Surrogate-model predictions

Within estimated r2SCAN+rVV10, the monoclinic TaS3(10-1)/trigonal Ho2O2Se(0001) interface (remark: this method failed a lab check: work of separation) is found to have an ideal work of separation of 0.36 J/m^2.

Within estimated r2SCAN+rVV10, the cubic YPt3(110)/cation-ordered rock-salt Li3NbO4(110) interface (remark: this method failed a lab check: work of separation) is found to have an ideal work of separation of 1.26 J/m^2.

the monoclinic BiVO4(010)/orthorhombic MgTi2O5(110) interface was studied in estimated r2SCAN+rVV10, where its ideal work of separation equals 1 J/m^2.

Within estimated r2SCAN+rVV10, Ag(001)/NiSi2(111) (remark: this method has passed no lab check, and failed one on pairs that react) is found to have an ideal work of separation of 2.08 J/m^2.